Surrogate-model predictions for known or invented materials.

TiAm23Rh48 (Pm) | ML-r2SCAN | bulk modulus B_0 142 GPa
Ni7Si8 (P2/m) | ML-r2SCAN | bulk modulus B_0 177 GPa
Fe5Ni4Ir20Ru5W6 (P2) | ML-r2SCAN | bulk modulus B_0 316 GPa
Zn10Cu3Ni12Au5 (P4/mmm) | ML-r2SCAN | bulk modulus B_0 163 GPa
SrAgTaSe4 (P21/m) | ML-r2SCAN+rVV10 | bulk modulus B_0 28.1 GPa
LaRu4As12 (Im-3) | ML-r2SCAN | bulk modulus B_0 137 GPa
Sr8Al3Zn9Ir4 (P63/mmc) | ML-r2SCAN | bulk modulus B_0 55 GPa
ScO(LaO4) (C2/c) | ML-r2SCAN+rVV10 | bulk modulus B_0 118 GPa
BaOs4B4 (P42/n) | ML-r2SCAN | bulk modulus B_0 242 GPa
Ba5TlSi2 (I4/mcm) | ML-r2SCAN+rVV10 | bulk modulus B_0 23.1 GPa
Ho5Co2Bi (I4/mcm) | ML-r2SCAN | bulk modulus B_0 59 GPa
V16Sb3P4C8Br (Pm) | ML-r2SCAN | bulk modulus B_0 116 GPa
CaInVF6 (P212121) | ML-r2SCAN+U | bulk modulus B_0 32.2 GPa
NaRh5 (P6/mmm) | ML-r2SCAN | bulk modulus B_0 170 GPa
Dy3LuB4O12 (P-1) | ML-r2SCAN | bulk modulus B_0 152 GPa
Ni2IrAl2Ge (P4/mmm) | ML-r2SCAN | bulk modulus B_0 183 GPa
Hf3Zr4Co8Ni (R3m) | ML-r2SCAN | bulk modulus B_0 153 GPa
MgGa2Te4 (Im-3) | ML-r2SCAN+rVV10 | bulk modulus B_0 32.0 GPa
TaPd5Au2 (I4/mmm) | ML-r2SCAN | bulk modulus B_0 186 GPa
NaMg4Pd5 (P4/mmm) | ML-r2SCAN | bulk modulus B_0 84 GPa
TlLaP2S7 (P21/c) | ML-r2SCAN+rVV10 | bulk modulus B_0 28.1 GPa
CoSb2O6 (P42/mnm) | ML-r2SCAN+U | bulk modulus B_0 202 GPa
KB3Si (P6/mmm) | ML-r2SCAN | bulk modulus B_0 110 GPa
BaSr6Ir (C2/c) | ML-r2SCAN | bulk modulus B_0 12.9 GPa